Predictions of a model fitted to DFT (not calculations):

According to ML-r²SCAN+rVV10, Mg₂RuY₂ [P4/mmm] has a predicted E_gap of 0.0 eV.
At the ML-HSE06 with spin–orbit coupling level, Al₀.₅₆₂₅Ga₀.₄₃₇₅As₀.₉₃₇₅Sb₀.₀₆₂₅/In₀.₁₈₇₅Ga₀.₈₁₂₅As₀.₇₅P₀.₂₅ on a (001) InP substrate (remark: this method failed a lab check) shows a hole barrier from the first layer into the second layer of -0.1 eV.
According to ML-hybrid DFT (HSE06), AsI5 [P4/n] has a predicted E_gap of 1.3 eV.
According to ML-DFT (r2SCAN), amorphous La66Si34 oxide (remark: a learned potential made the glass) has an energy of formation per atom of -3.5 eV/atom.